Estimates for ideal, clean interfaces

Within ML-predicted r2SCAN+rVV10, a hexagonal Ho(0001)/MAX-phase Ti2AlN(0001) junction is found to have a work of interfacial separation of 3.35 J/m².

Within ML-predicted r2SCAN+rVV10, a hexagonal YB2(10-11)/trigonal Ta2C(0001) junction is found to have a work of interfacial separation of 3.82 J/m².

a fcc Rh(111)/rhombohedral BaSiF6(11-20) junction was studied in ML-predicted r2SCAN+rVV10 (remark: this method failed a lab check: work of separation), where its work of interfacial separation equals 0.41 J/m².

Within ML-predicted r2SCAN+rVV10, Fm-3m ErSb(100) on I41/amd Mo2N(001) is found to have a work of interfacial separation of 2.72 J/m².

Within ML-predicted r2SCAN+rVV10, a cubic LaRu2(111)/orthorhombic AuSn4(010) junction is found to have a work of interfacial separation of 2.44 J/m².

a hcp Lu(10-11)/CsCl-type TbZn(110) junction was studied in ML-predicted r2SCAN+rVV10, where its work of interfacial separation equals 2.4 J/m².

I4/mcm Ta5Si3(110) on Pm-3m LaMg(110) was studied in ML-predicted r2SCAN+rVV10, where its work of interfacial separation equals 2.76 J/m².

Fe(110) on Ta3N5(110) (pseudobrookite structure) was studied in ML-predicted r2SCAN+rVV10 (remark: this method failed its lab check), where its work of separation (WoS) equals 2.35 J/m².

Within ML-predicted r2SCAN+rVV10, the Ce(001)/PbF2(110) (fluorite type) interface (remark: this method failed a lab check: a work of adhesion's change between two substrates) is found to have a work of separation (WoS) of 2.47 J/m².

a β-Mn-type Mo3Al2C(110)/cubic SiC2N4(110) junction was studied in ML-predicted r2SCAN+rVV10 (remark: this method failed a lab check: work of separation), where its work of interfacial separation equals 1.09 J/m².

Within ML-predicted r2SCAN+rVV10, a trigonal Zr5Te6(10-10)/fcc Pt(100) junction is found to have a work of interfacial separation of 3.52 J/m².

an α-Pt2Si(101)/hexagonal InN(0001)A junction was studied in ML-predicted r2SCAN+rVV10 (remark: this method failed a lab check: work of separation), where its work of interfacial separation equals 2.55 J/m².

Within ML-predicted r2SCAN+rVV10, AgMg(110) on V2C(110) (ζ-Fe2N structure) (remark: this method has passed no lab check, and failed one on pairs that react) is found to have a work of separation (WoS) of 2.63 J/m².

a rock-salt ThSe(100)/cubic ScS(100) junction was studied in ML-predicted r2SCAN+rVV10, where its work of interfacial separation equals 0.46 J/m².

Within ML-predicted r2SCAN+rVV10, a cubic NbC(100)/hexagonal BaAgSb(10-12) junction (remark: this method failed a lab check: work of separation) is found to have a work of interfacial separation of 1.02 J/m².

a cubic YB6(110)/TiSi2(001) [Fddd] junction was studied in ML-predicted r2SCAN+rVV10, where its work of interfacial separation equals 2.74 J/m².